Neural-network predictions (not simulated directly):

Formula & Space group & System & Theory & Percentage of lattice thermal conductivity from wave-like tunnelling \\
\hline
gold cobalt oxide AuCo$_{3}$O$_{6}$ & P$\bar{1}$ & for T = 300 K & ML-r²SCAN & 0.8 \\
La$_{2}$Pr$_{2}$Se$_{3}$O$_{4}$ & R$\bar{3}$ & for T = 300 K & ML-r²SCAN & 7.3 \\
SrSi$_{2}$GeAs$_{2}$O$_{12}$ & P1 & for T = 300 K & ML-r²SCAN & 6.4 \\
CaAl2GeO4(OH)4 & I41/a & at 300 K & ML-r²SCAN & 14.5 \\